README: all listed values are machine-learned estimates of what the stated method would give and should not be cited as calculations or measurements. Some random noise has been added.

Question: For MnP-type NiGe(011) coated with Fe(110), with 9.4 Al atoms per square nanometre at the boundary (remark: this method has passed no lab check, and failed one on pairs that react), what is the film-substrate work of separation (including relaxation, with the impurity remaining on the surface where it is more stable) in estimated r2SCAN+rVV10? Answer: 2.7 J/m².
The film-substrate work of separation (including relaxation, with the impurity remaining on the surface where it is more stable) obtained with estimated r2SCAN+rVV10 for TiAl(101) on BeAl2O4(101) (olivine structure) with 6.2e14 O atoms per square centimetre where the two meet (remark: this method failed a lab check: a work of adhesion's change between two substrates) is 1.9 J/m2.
Evaluating the work of separation for Al(001) on B-ended aluminium diboride-type AlB2(0001) with 6.4 O atoms per square nanometre trapped beneath the film (remark: not checked against measurements) with estimated r2SCAN gives 1.3 J/m².
Estimated r2SCAN predicts the relaxed work of separation for the Pt(111)/ZrO2(001) (baddeleyite structure) junction incorporating 1/2 ML of Cr (remark: not checked against measurements) to be 1.4 J/m2.
The short answer is that the estimated r2SCAN relaxed work of separation (impurity left on the energetically preferred surface) for Au(111) on TaSi2(11-21) (C40 structure) with C at a coverage of 0.81 ML trapped beneath the film (remark: not checked against measurements) is 0.6 J/m².
The table lists the estimated r2SCAN+rVV10 relaxed separation work for the interface between Mg(0001) and ζ-Fe2N-type Mo2C(111) containing H impurities at 9.2e14 cm⁻² (remark: this method has passed no lab check, and failed one on pairs that react) as about 2.1 J/m².
At the estimated r2SCAN level, the relaxed work of separation (cost per unit area of detaching the film, with the impurity on the more favourable face) for Cd(0001) deposited over B at a coverage of 0.80 ML on litharge-type SnO(001) (remark: not checked against measurements) is about 0.2 J/m2.
Method: estimated r2SCAN; property: work of separation (relaxed, with the impurity staying on whichever surface gives the lower energy); structure: a film of Ta(110) on FeB-type TiB(101) with 1/3 ML of Cl at the interface (remark: not checked against measurements); value: about 3.0 J/m2.
If estimated r2SCAN+rVV10 is used for a layer of Au(001) on a substrate of rock salt-type TiN(001) with H at a dose of 6.2e14 cm^-2 sandwiched between them (remark: this method has passed no lab check, and failed one on pairs that react), the resulting separation energy per unit area (after relaxation, impurity kept on the side that minimizes the energy) is about 1.53 J/m².
With the estimated r2SCAN+rVV10 functional, the relaxed adhesion energy (work per area to split the interface, minimized over which surface keeps the impurity) for the Rh(111)/rutile-type OsO2(101) interface after the addition of 4.1 atoms of F per square nanometre (remark: this method has passed no lab check, and failed one on pairs that react) works out to about 1.3 J/m2.
For Pb(111) bonded to molybdenum disilicide-type MoSi2(001) with Mg at a dose of 2.9e14 cm^-2 in between (remark: this method has passed no lab check, and failed one on pairs that react), we find the estimated r2SCAN+rVV10 work of separation to be 1.6 J/m2.
The entry for antifluorite-type Li2O(111) coated with Sn(100), with 4.3 atoms/nm² of Cr at the boundary (remark: not checked against measurements) records the estimated r2SCAN work of separation after relaxation as 0.52 J/m2.
[estimated r2SCAN+rVV10] The relaxed interfacial work of separation for Rh(111) in contact with TiO2(110) (rutile structure) across an interface containing H at 3.9 atoms per nm² (remark: this method failed a lab check: a work of adhesion's change between two substrates) is about 1.1 J/m².
For reference, the estimated r2SCAN+rVV10 relaxed separation energy per unit area for the interface between Pb(001) and Ti-ended Ti2AlC(0001) (211 MAX structure) containing 3/4 ML of C (remark: this method has passed no lab check, and failed one on pairs that react) is about 1.76 J/m².
For a film of Pt(111) on GeO2(110) (rutile structure) with S at 0.17 monolayer coverage at the interface (remark: not checked against measurements), the work of adhesion (energy per area to part the interface into relaxed surfaces, leaving the impurity where the energy is lower) expected from estimated r2SCAN is 0.2 J/m2.
When a layer of Ta(110) on a substrate of YOF(0001) (rhombohedral oxyfluoride structure) with 6.4 atoms of Mg per square nanometre sandwiched between them (remark: this method failed a lab check: a work of adhesion's change between two substrates) is treated with estimated r2SCAN+rVV10, the film-substrate work of separation (including relaxation, with the impurity remaining on the surface where it is more stable) is 0.92 J/m2.
